Predictions of a model fitted to DFT for real and hypothetical materials.

When the interface of Si1−xGex (x = 0.0625) with Si1−xGex (x = 0.03125) (substrate: Ge0.9Sn0.1(001)) is calculated with ML-HSE06 with spin–orbit coupling (remark: this method failed a lab check), the VBO (Si0.9375Ge0.0625 − Si0.96875Ge0.03125) is 0.01 eV.
When P63mc PbI2(0001) on P63mc CdS(10-10) is calculated with ML-r²SCAN+rVV10 with HSE06 band edges, the VBO (PbI2 − CdS) is -0.26 eV.
We ran ML-r2SCAN meta-GGA on a (10-1) slab of Au5Ni3Sc2Te9 (space group C2/m) and found that its DFT-r2SCAN CO adsorption energy is -0.90 eV.
We ran ML-r2SCAN meta-GGA on Ca3Cl8Sr (space group Pm-3m) and found that its static relative permittivity is 9.1.
When the interface of In0.25Ga0.75As0.125Sb0.875 with InxAl1−xSb (x = 0.125) (substrate: In0.25Al0.75Sb(110)) is calculated with ML-HSE06 with spin–orbit coupling (remark: this method failed a lab check), the VBO (In0.25Ga0.75As0.125Sb0.875 − In0.125Al0.875Sb) is 0.39 eV.
When β-Al0.5In0.25Ga1.25O3/β-Al0.75Ga1.25O3 on β-Al0.5Ga1.5O3(010) is calculated with an ML model of a dielectric-dependent hybrid with spin–orbit coupling (remark: this method failed a lab check), the VBO (β-Al0.5In0.25Ga1.25O3 − β-Al0.75Ga1.25O3) is 0.10 eV.
When amorphous Pb0.76Sr0.24O is calculated with ML-r²SCAN+rVV10 (remark: a learned potential made the glass), the density ρ is 7.31 g/cm3.
When a dilute Ba impurity in face-centered cubic sodium is calculated with ML-r2SCAN meta-GGA, the enthalpy of solution from the pure element is 0.38 eV.
We ran ML-r2SCAN meta-GGA on a (111) slab of C18H14CuN8 (space group P-1) (from the bulk band edges) and found that its ionisation energy is 5.75 eV.
When a neutral N vacancy in Nb3GeN (space group Cmcm) (N-rich) is calculated with ML-r2SCAN meta-GGA, the E_form is 2.42 eV.
We ran ML-r2SCAN meta-GGA on Cd8Ge3O26Sn3Th3 (space group Cc) and found that its electron band mass is 0.31 m0.
When a (100) slab of Nb2O7Rb2Y (space group I4/mmm) is calculated with ML-r2SCAN meta-GGA, the work function Φ is 1.87 eV.